Estimates, from a fitted model

# ML-estimated fundamental gap [electron volts]; ML-estimated formation enthalpy [eV per atom]
Sr2Zn0.84Ni0.16TeO6 is 4.09 -2.33
Co3HoSe4 is 0.50 -0.80
Ni3Fe2As4O16 is 2.30 -1.47
SbAgSe2O7 is 3.39 -1.03
Zr0.01Ti0.99S2 is 0.79 -1.44
AgRbCl2 is 4.09 -1.44
ZnAlGaTe4 is 1.87 -0.55
Cs2SnCl5.78Br0.22 is 4.44 -1.79
Zn4.27GaSn1.73O8 is 2.96 -1.80
Ge3Bi2.88Sb0.12O10.5 is 3.53 -1.61
ZnCuSO is 1.20 -0.89
EuBe2Sb2 is 0.59 -0.50
Cs0.18Al0.2H1.72O0.9 is 6.09 -1.30
InGeAsSe is 0.81 -0.34
Mn0.5Zn0.5SiN2 is 3.78 -1.03
LiEu0.97Sr0.03H3 (space group Pm-3m) is 1.53 -0.63
Na2HgGe2Se6 is 2.19 -0.59
LiI0.25Br0.75 is 6.47 -1.69
Y2Te3 is 1.15 -1.61
AgFe(SO4)2 is 2.16 -1.44
Pr2NaCuS4 is 1.90 -1.83
Li0.21Ag0.79InSe2 is 1.39 -0.56
Pt0.9Cs0.1S2 is 1.11 -0.41
Sr0.3Ca0.261Zn0.039MoPb0.4O4 is 3.39 -2.26